Surrogate-model predictions

Crystal, Case, Theory, Remark, Result
rhombohedral LaAlO3, missing La atom beside Ga at an O site, surrogate HSE06, shallow levels aren't counted, ε(+2/0) measured down from the conduction band edge 2.89 eV
4H-SiC, extra Cl atom between lattice sites and a single N atom replacing Si on neighbouring sites, surrogate HSE06, shallow levels aren't counted, E_C − ε(+1/0) 1.73 eV
polar orthorhombic HfO2, Li on Hf's site next to Mg on Hf's site, ML-estimated HSE06, shallow levels aren't counted, ε(-3/-5) measured down from the conduction band edge 3.79 eV
α-Al2O3, C on Al's site next to Sr on Al's site, ML-HSE06, shallow levels aren't counted, distance of the 0/-1 level below the conduction band 2.94 eV
β-Ga2O3, Sb in place of one Ga atom paired with a C atom at an interstitial site, surrogate HSE06, shallow levels aren't counted, +1/0 level below the conduction band minimum 0.99 eV
zircon-type HfSiO4, C_O-La_Hf pair, ML-predicted HSE06, shallow levels aren't counted, transition level below conduction band (+3/+1) 4.54 eV